About these data: all values are estimated by a machine-learned model of the named method and are neither calculated nor measured. Some random noise has been added.

Method: surrogate r2SCAN+rVV10; property: relaxed work of separation (cost per unit area of detaching the film, with the impurity on the more favourable face); structure: the RuAl(110)/ZrO₂(111) (baddeleyite type) boundary decorated with 10.1 atoms/nm² of Mg (remark: this method failed a lab check: a work of adhesion's change between two substrates); value: 1.5 J/m2.
According to surrogate r2SCAN+rVV10, the film-substrate work of separation (including relaxation, with the impurity remaining on the surface where it is more stable) for the Sn(100)/Ti-ended 211 MAX-type Ti₂GaC(0001) stack with 8.2 atoms of H per square nanometre between the layers (remark: this method has passed no lab check, and failed one on pairs that react) equals about 1.55 J/m2.
The surrogate r2SCAN+rVV10 value of the relaxed film-substrate work of separation for the Rh(001)/TiO₂(110) (rutile type) interface with an amount of Zr equivalent to 0.18 ML (remark: this method failed a lab check: a work of adhesion's change between two substrates) is 2.2 J/m2.
Question: For a layer of In(101) on a substrate of TiSi-ended Mn5Si3-type Ti₅Si₃(101̄1) with 13.1 atoms/nm² of Cl sandwiched between them (remark: this method has passed no lab check, and failed one on pairs that react), what is the film-substrate work of separation (including relaxation, with the impurity remaining on the surface where it is more stable) in surrogate r2SCAN+rVV10? Answer: 0.71 J/m2.
Density functional theory with surrogate r2SCAN+rVV10 puts the interfacial work of separation for a film of Ga(010) on rock salt-type VN(110) with 5.9 atoms of Si per square nanometre at the interface (remark: this method has passed no lab check, and failed one on pairs that react) at 2.2 J/m2.
The table lists the surrogate r2SCAN+rVV10 work of separation after relaxation for Sb(0001) on B-ended aluminium diboride-type HfB₂(0001) with 2.9 F atoms per square nanometre trapped beneath the film (remark: this method has passed no lab check, and failed one on pairs that react) as 0.8 J/m2.
The table lists the surrogate r2SCAN+rVV10 interfacial work of separation (both surfaces relaxed, impurity retained by the one that binds it more strongly) for Li(110) on Si₃N₄(0001) (α-silicon nitride type) with a sheet density of 3.9e14 H atoms per cm² where the two meet (remark: this method failed its lab check) as 1.8 J/m2.
Entry for an interface holding 9.0 atoms/nm² of Si between Sn(100) and β-YF3-type YF₃(010) (remark: not checked against measurements): surrogate r2SCAN relaxed adhesion energy (work per area to split the interface, minimized over which surface keeps the impurity) = about 0.06 J/m2.
For TiSi₂(010) (C54 type) coated with Ta(110), with B at a coverage of 1/2 ML at the boundary (remark: this method has passed no lab check, and failed one on pairs that react), surrogate r2SCAN+rVV10 gives the relaxed separation energy per unit area as 4.7 J/m2.
The surrogate r2SCAN+rVV10 data give the work of separation (relaxed, with the impurity staying on whichever surface gives the lower energy) for the Ir(111)/V-ended aluminium diboride-type VB₂(0001) interface after the addition of O at a coverage of 0.22 ML (remark: this method has passed no lab check, and failed one on pairs that react) as 3.5 J/m2.
We consider the CuAu(101)-on-Hf-ended aluminium diboride-type HfB₂(0001) interface carrying 5.2 atoms of Cr per square nanometre (remark: this method has passed no lab check, and failed one on pairs that react), for which the surrogate r2SCAN+rVV10 work of separation (relaxed separated slabs minus the joined interface, per unit area, with the impurity on its preferred side) is 3.2 J/m2.
